a PdGe(011)/ZnO(11-20) junction was studied in ML-r2SCAN+rVV10 (remark: this method failed a lab check), where its interface separation energy equals 1.22 J/m2. The (102) surface of CdGaAlSiAs4 (I-4) was studied in ML-DFT (r2SCAN), where its surface energy equals 0.70 J/m2. Within ML-DFT (r2SCAN), a neutral K vacancy in monoclinic K5Na2LiSi8 (P2_1, No. 4) (under potassium-rich conditions) is found to have an E_form of 1.59 eV. Within ML-r2SCAN+U+rVV10, trigonal RbNiScCl6 (P312, No. 149) is found to have a hole effective mass m_h* of 7.7 m_0. Within ML-DFT (r2SCAN), orthorhombic Gd3SbO7 (Cmcm, No. 63) (absolute temperature 300 K) is found to have a lattice thermal conductivity without isotope scattering of 2.01 W m-1 K-1. Interstitial F in Mg2GeSiN4 (Pmn21) was studied in an ML model of the study of a defect (r2SCAN, against HSE06's band edges, with one trapped carrier's self-interaction removed) (remark: further charges may be stable), where its defect formation energy E_f (E_F at midgap, most favorable chemical potentials) equals 3.61 eV. Within ML-r2SCAN+rVV10 with HSE06 band edges, F on Te's site in MgHg3Te4 (P-43m) (remark: further charges may be stable) is found to have a donor level (0/+) above E_v of 0.73 eV. Within ML-DFT (r2SCAN), Tl3Zr on HfO2 (remark: a learned potential made the glass; this method failed a lab check) is found to have an effective work function (EWF) of 3.64 eV.